Estimated by a model fitted to DFT

theta-Al2O3 [C2/m], Se_O substitution paired with tungsten at an aluminum site by estimated HSE06 -> energy released by the reaction Se_O(0) + W_Al(-1) → Se_O–W_Al(-1) 0.93 eV
wurtzite AlN, O-on-N substitution paired with one Cd atom in place of a host Al atom at nearest-neighbour distance by ML-predicted HSE06 -> energy gain upon Cd_Al(-1) + O_N(-1) → Cd_Al–O_N(-2) 0.39 eV
4H-SiC, one B atom in place of a host Si atom and one Cd atom in place of a host C atom on neighbouring sites by ML-predicted HSE06 -> binding energy associated with B_Si(-1) + Cd_C(+1) → B_Si–Cd_C(0) 2.27 eV
beta-Si3N4 [P63/m], C_Si-Ga_N complex by ML-estimated HSE06 -> binding energy with pair and constituents neutral 2.67 eV
zincite (ZnO), P on Zn's site next to Sn on Zn's site by surrogate HSE06 -> pair binding energy (P_Zn(+1) + Sn_Zn(+2) → P_Zn–Sn_Zn(+3)) -0.42 eV
diamond-cubic Ge [Fd-3m], Te on Ge's site next to interstitial Cu by surrogate HSE06 -> binding energy (positive if they attract) (between neutral defects) 0.01 eV
monoclinic HfO2, Fe interstitial beside F substituting for O by ML-estimated HSE06 -> equilibrium binding energy at the conduction band's bottom 0.85 eV
β-Ga2O3, single Sn atom replacing Ga with O substituting for Ga as its nearest neighbour by ML-HSE06 -> Fermi-level-dependent binding energy at the host's own trapped hole's level -0.41 eV